# Properties predicted by machine learning for known or invented materials (not first-principles results)

ML-DFT (r2SCAN) run on Sr7ScAl7B6O27 [R-3, no. 148] finished: vibrational contribution to the free energy at 1000 K = -161 meV/atom
ML-DFT (r2SCAN) run on Ca2HfZrO6 [Fm-3m, no. 225] finished: vibrational contribution to the free energy at 1000 K = -268 meV/atom
ML-DFT (r2SCAN) run on Ta2Ir2GaSb [I-42d, no. 122] finished: vibrational contribution to the free energy at 1000 K = -397 meV/atom
ML-DFT (r2SCAN) run on ZnAsF5 [C2/c, no. 15] finished: vibrational contribution to the free energy at 1000 K = -313 meV/atom
ML-r2SCAN+rVV10 run on SnP2S6 [R3, no. 146] finished: vibrational contribution to the free energy at 1000 K = -306 meV/atom
ML-r2SCAN+rVV10 run on Te2C [R-3m, no. 166] finished: vibrational contribution to the free energy at 1000 K = -416 meV/atom
ML-DFT (r2SCAN) run on TlCu3O2 [P-3m1, no. 164] finished: vibrational contribution to the free energy at 1000 K = -384 meV/atom
ML-DFT (r2SCAN) run on Sr2FeN2 [I4/mmm, no. 139] finished: vibrational contribution to the free energy at 1000 K = -312 meV/atom
ML-r2SCAN+U run on Sn2OsPt2WO12 [Cmc21, no. 36] finished: vibrational contribution to the free energy at 1000 K = -199 meV/atom
ML-DFT (r2SCAN) run on CuMnCoS4 [Imma] finished: vibrational contribution to the free energy at 1000 K = -290 meV/atom
ML-DFT (r2SCAN) run on ScPtZn [Cmcm] finished: vibrational contribution to the free energy at 1000 K = -424 meV/atom
ML-DFT (r2SCAN) run on ZnMnGa4S8 [P-4] finished: vibrational contribution to the free energy at 1000 K = -331 meV/atom
ML-r2SCAN+rVV10 run on Ca3SiO4(O2) [C2/c, no. 15] finished: vibrational contribution to the free energy at 1000 K = -198 meV/atom
ML-r2SCAN+rVV10 run on BiGdBr6 [P-1, no. 2] finished: vibrational contribution to the free energy at 1000 K = -561 meV/atom
ML-r2SCAN+rVV10 run on Mg3ZrO2F6 [P21/c, no. 14] finished: vibrational contribution to the free energy at 1000 K = -214 meV/atom
ML-DFT (r2SCAN) run on Cu8In7VSe8S8 [C2] finished: vibrational contribution to the free energy at 1000 K = -417 meV/atom
ML-DFT (r2SCAN) run on Sr2InGaO5 [Cmc21, no. 36] finished: vibrational contribution to the free energy at 1000 K = -262 meV/atom
ML-r2SCAN+U run on Li2CdO2 [Immm] finished: vibrational contribution to the free energy at 1000 K = -215 meV/atom
ML-DFT (r2SCAN) run on Ba2GaTaO6 [I4/m] finished: vibrational contribution to the free energy at 1000 K = -261 meV/atom
ML-DFT (r2SCAN) run on Na2BO2(OH) [Pnma, no. 62] finished: vibrational contribution to the free energy at 1000 K = -137 meV/atom
ML-DFT (r2SCAN) run on NbFeCoAl [F-43m, no. 216] finished: vibrational contribution to the free energy at 1000 K = -296 meV/atom
ML-r2SCAN+rVV10 run on LaCuTe2 [P21/c, no. 14] finished: vibrational contribution to the free energy at 1000 K = -513 meV/atom
ML-r2SCAN+rVV10 run on Mn3AlS4Br [P3m1, no. 156] finished: vibrational contribution to the free energy at 1000 K = -360 meV/atom
ML-DFT (r2SCAN) run on LaAu2In [Fm-3m, no. 225] finished: vibrational contribution to the free energy at 1000 K = -614 meV/atom
ML-r2SCAN+rVV10 run on K3Pr3Al2Te3O6 [P-4, no. 81] finished: vibrational contribution to the free energy at 1000 K = -336 meV/atom
ML-DFT (r2SCAN) run on NbN [P-6m2, no. 187] finished: vibrational contribution to the free energy at 1000 K = -160 meV/atom
ML-DFT (r2SCAN) run on YSbTi2O8 [I-4m2, no. 119] finished: vibrational contribution to the free energy at 1000 K = -199 meV/atom
ML-DFT (r2SCAN) run on Er2Cu2O5 [Pbam, no. 55] finished: vibrational contribution to the free energy at 1000 K = -262 meV/atom
ML-DFT (r2SCAN) run on BaRuMoO6 [P312, no. 149] finished: vibrational contribution to the free energy at 1000 K = -244 meV/atom
ML-r2SCAN+rVV10 run on Bi4Se3S3 [Pmc21] finished: vibrational contribution to the free energy at 1000 K = -486 meV/atom
ML-DFT (r2SCAN) run on HoBS [Pnma, no. 62] finished: vibrational contribution to the free energy at 1000 K = -259 meV/atom
ML-DFT (r2SCAN) run on HfRh2 [P63/mmc, no. 194] finished: vibrational contribution to the free energy at 1000 K = -443 meV/atom